Neural-network predictions for materials that may not exist

[ML-r2SCAN+rVV10 shifted to the HSE06 gap] rhombohedral NaGeH₁₇C₁₀O₄ (R3̄m): RI at 589 nm = 1.68
[ML-r2SCAN] triclinic RbVO₉Se₂ (P1̄): mass density = 3.56 g/cm3